Approximate values from a learned model for possibly hypothetical materials (not simulated directly).

compound & symmetry & method & formation enthalpy [eV atom⁻¹] \\
\hline
Ca7InSb2SN2 & Pmmm & ML-r²SCAN+rVV10 & -1.3 \\
tetragonal PbLa$_2$HgS$_5$ & I4/mcm & ML-r2SCAN meta-GGA & -1.5 \\
CrSi2V3(PO4)6 & P1 & ML-r²SCAN+U & -2.6 \\
trigonal KNa$_2$Li$_2$Sn$_3$F$_{12}$ & P312 & ML-r2SCAN meta-GGA & -2.7 \\
orthorhombic Ni$_3$Pd & Pmm2 & ML-r2SCAN meta-GGA & 0.1 \\
Sr2LaNbN4 & P-421c & ML-r2SCAN meta-GGA & -1.3 \\
tetragonal CdAl$_2$SiAs$_4$ & I$\bar{4}$2m & ML-r²SCAN+rVV10 & -0.4 \\
tetragonal NaIn$_3$Al$_2$As$_4$S$_2$ & P$\bar{4}$m2 & ML-r²SCAN+rVV10 & -0.7 \\